Machine-learning estimates, not calculations

monoclinic HfO2 [P21/c], Mn on Hf's site next to interstitial O; ML-estimated HSE06 (remark: shallow levels aren't counted); (-/3-) charge transition level above the VBM: 2.7 eV